Estimated by a model fitted to DFT

hexagonal GeO2, one C atom in place of a host O atom with the P-on-Ge substitution as its nearest neighbour / surrogate HSE06 (remark: shallow levels aren't counted) / +1/0 level relative to the VBM 3.14 eV
4H-SiC (space group P63mc), nearest-neighbour pair of the Cl-on-C substitution and S on the C sublattice / estimated HSE06 (remark: shallow levels aren't counted) / energy of the +3/+1 transition above the valence band top 1.87 eV
quartz (SiO2) (space group P3221), Se_O-H_i complex / ML-predicted HSE06 (remark: shallow levels aren't counted) / ε(+2/+1) above the valence band maximum 0.22 eV
diamond cubic Si, 1NN complex of one Ba atom in place of a host Si atom with the Pd-on-Si substitution / surrogate HSE06 (remark: shallow levels aren't counted) / ε(-1/-2) referenced to the valence band edge 1.1 eV
sphalerite (ZnS), rhenium on the zinc site paired with a C_i interstitial / estimated HSE06 (remark: shallow levels aren't counted) / ε(+1/0) above the valence band maximum 1.77 eV
monoclinic HfO2, nearest-neighbour configuration of the W-on-Hf substitution and the Ta_Hf substitutional defect / estimated HSE06 (remark: shallow levels aren't counted) / energy of the -2/-3 transition above the valence band top 5.52 eV
zircon, ZrSiO4, missing zirconium atom beside a missing zirconium atom / ML-predicted HSE06 (remark: shallow levels aren't counted) / ε(0/-2) − E_V 1.68 eV
β-Ga2O3, first-neighbour pair formed by Re occupying one Ga site and Cd substituting for Ga / surrogate HSE06 (remark: shallow levels aren't counted) / transition level above valence band (+3/+2) 1.26 eV
Hf0.5Zr0.5O2 in hafnia's polar orthorhombic form, with Hf and Zr in alternate (001) planes, nearest-neighbor pair of a Fe_i interstitial and substitutional Be on the Zr sublattice / ML-estimated HSE06 (remark: shallow levels aren't counted) / ε(0/-1) − E_V 3.18 eV
rutile SnO2 (space group P42/mnm), C-on-Sn substitution and the Cu-on-Sn substitution side by side / ML-predicted HSE06 (remark: shallow levels aren't counted) / +1/0 thermodynamic level (from VBM) 0.68 eV
2H-WS2, N on S's site next to P on W's site / surrogate HSE06 (remark: shallow levels aren't counted) / -1/-2 thermodynamic level (from VBM) 0.8 eV
cubic ZnTe, nearest-neighbour pair of a single Zr atom replacing Zn and substitutional Al on the Zn site / surrogate HSE06 (remark: shallow levels aren't counted) / +3/+1 ionization level above the VBM 0.96 eV
hexagonal La2O3, first-neighbour pair formed by the C_La substitutional defect and a single Al atom replacing La / ML-predicted HSE06 (remark: shallow levels aren't counted) / +4/+3 charge-state transition energy above the VBM 0.38 eV
diamond-cubic Ge (space group Fd-3m), substitutional Be on the Ge site and Zn substituting for Ge on neighbouring sites / surrogate HSE06 (remark: shallow levels aren't counted) / location of ε(-2/-3) above the valence band edge 0.41 eV
zinc-blende ZnSe, Nb on Zn's site next to interstitial N / surrogate HSE06 (remark: shallow levels aren't counted) / transition level above valence band (+1/0) 0.46 eV
rock-salt MgO, Cu substituting for Mg paired with Fe substituting for Mg / surrogate HSE06 (remark: shallow levels aren't counted) / ε(-1/-2) − E_V 6.33 eV
bixbyite In2O3 (space group Ia-3), substitutional Mg on the In sublattice next to an extra, interstitial Fe atom / surrogate HSE06 (remark: shallow levels aren't counted) / transition level above valence band (+2/+1) 1.37 eV
hexagonal BN, Cl atom occupying a N site paired with Mg at a B site / ML-estimated HSE06 (remark: shallow levels aren't counted) / ε(0/-1) − E_V 4.85 eV
zircon-type HfSiO4, As on the O sublattice next to Zr occupying one Hf site / surrogate HSE06 (remark: shallow levels aren't counted) / transition level for -1/-2 relative to the VBM 6.49 eV
monoclinic ZrO2, substitutional F on the O site adjacent to Be substituting for Zr / ML-HSE06 (remark: shallow levels aren't counted) / energy of the +2/+1 transition above the valence band top 0.54 eV
sapphire (Al2O3), substitutional beryllium on the aluminum sublattice next to interstitial hydrogen / ML-HSE06 (remark: shallow levels aren't counted) / thermodynamic 0/-2 level above the valence band 6.25 eV
wurtzite GaN (space group P63mc), O on the N sublattice as a nearest neighbour of the W_Ga substitutional defect / estimated HSE06 (remark: shallow levels aren't counted) / E(+2/+1) − E_VBM 2.1 eV
anatase TiO2, nearest-neighbour pair of Mg substituting for Ti and F substituting for O / surrogate HSE06 (remark: shallow levels aren't counted) / thermodynamic charge transition level (+2/+1) from the valence band 0.67 eV
molybdenite (MoS2) (space group P63/mmc), one K atom in an interstitial position as a nearest neighbour of the Zn_Mo substitutional defect / estimated HSE06 (remark: shallow levels aren't counted) / location of ε(-1/-2) above the valence band edge 0.79 eV